Estimates from a network trained on simulations for possibly hypothetical materials (not simulated directly):

Task: estimate the ML-DFT-HSE06 result for AlHf3N5 (P-1).
Answer: E_f -1.6 eV/atom